Learned estimates of DFT results.

According to ML-DFT-r2SCAN, the NbVRh₂(001) surface (space group P4/mmm) has a work function φ of 3.86 eV.
At the ML-DFT-r2SCAN level, the GdLuHg₄(10-11) surface (space group P6/mmm) shows a work function φ of 3.74 eV.